Machine-learning estimates, not calculations

When interstitial Co carrying total charge 0 in 3C-SiC is calculated with estimated r2SCAN, the rate-limiting migration barrier is 1.84 eV.
When Pt_int, q = +2 in cubic BN is calculated with ML-r2SCAN, the migration barrier is 2.31 eV.
We ran ML-HSE06 on Ti-site Be with an adjacent Ti vacancy carrying total charge -6 in anatase TiO2 and found that its migration enthalpy is 1.96 eV.
When scandium migration by the interstitial mechanism in Y3Al5O12 in Ia-3d (garnet, charge +3) is calculated with estimated r2SCAN, the activation energy for migration is 1.11 eV.